Formula	Method	Remark	Estimated Tauc band gap [eV]
amorphous Ti0.46Nb0.45W0.09O2.315	ML-r2SCAN with HSE06's shift	a learned potential made the glass; this method failed a lab check	4.03
amorphous Si70In17Sn13 oxynitride with 18% N	ML-r2SCAN with HSE06's shift	a learned potential made the glass; this method failed a lab check	3.97
amorphous As63Ge16Se21	ML-r2SCAN with HSE06's shift	a learned potential made the glass; this method failed a lab check	0.92
amorphous Fe58Al42 oxide	ML-r2SCAN with HSE06's shift	a learned potential made the glass; this method failed a lab check	4.00
amorphous As6Sb20Ta47Ti27	ML-r2SCAN with HSE06's shift	a learned potential made the glass; this method failed a lab check	2.68
amorphous Hf0.66Al0.19Zr0.15OxNy (N/(N+O) = 0.11)	ML-r2SCAN with HSE06's shift	a learned potential made the glass; this method failed a lab check	4.29
amorphous Nb0.75Bi0.25O2.25	ML-r2SCAN with HSE06's shift	a learned potential made the glass; this method failed a lab check	3.93
amorphous Ge14Sb18Se45Te23	ML-r2SCAN with HSE06's shift	a learned potential made the glass; this method failed a lab check	1.17
amorphous Te0.82W0.18O2.18	ML-r2SCAN with HSE06's shift	a learned potential made the glass; this method failed a lab check	3.51
amorphous Ti0.42Hf0.36Ga0.22O1.89	ML-r2SCAN with HSE06's shift	a learned potential made the glass; this method failed a lab check	4.24
amorphous Ge4Si11Te85	ML-r2SCAN with HSE06's shift	a learned potential made the glass; this method failed a lab check	0.66
amorphous Bi68S12Ti20	ML-r2SCAN with HSE06's shift	a learned potential made the glass; this method failed a lab check	1.15
amorphous Al53Si29Ba18 oxide	ML-r2SCAN with HSE06's shift	a learned potential made the glass; this method failed a lab check	6.06
amorphous Si0.65Al0.27La0.08O1.825	ML-r2SCAN with HSE06's shift	a learned potential made the glass; this method failed a lab check	6.70
amorphous As15S20Si7Te58	ML-r2SCAN with HSE06's shift	a learned potential made the glass; this method failed a lab check	0.74
amorphous Zr0.47Sc0.33La0.2OxNy (N/(N+O) = 0.76)	ML-r2SCAN with HSE06's shift	a learned potential made the glass; this method failed a lab check	2.76
amorphous Te0.49Mg0.34Si0.1W0.07O1.73	ML-r2SCAN with HSE06's shift	a learned potential made the glass; this method failed a lab check	3.94
amorphous Al0.68Sc0.32O1.5	ML-r2SCAN with HSE06's shift	a learned potential made the glass; this method failed a lab check	5.84
amorphous Ge31In62S7	ML-r2SCAN with HSE06's shift	a learned potential made the glass; this method failed a lab check	0.28
amorphous Al0.54Zr0.19Hf0.16Si0.11O1.73	ML-r2SCAN with HSE06's shift	a learned potential made the glass; this method failed a lab check	5.61
amorphous Ta0.73Y0.15Zr0.12OxNy (N/(N+O) = 0.47)	ML-r2SCAN with HSE06's shift	a learned potential made the glass; this method failed a lab check	3.22
amorphous Hf43Zr38Ta11Si8 oxide	ML-r2SCAN with HSE06's shift	a learned potential made the glass; this method failed a lab check	5.09
amorphous Si57La37C6 oxide	ML-r2SCAN with HSE06's shift	a learned potential made the glass; this method failed a lab check	6.39
amorphous Si0.77Al0.13Ti0.1O1.935	ML-r2SCAN with HSE06's shift	a learned potential made the glass; this method failed a lab check	4.76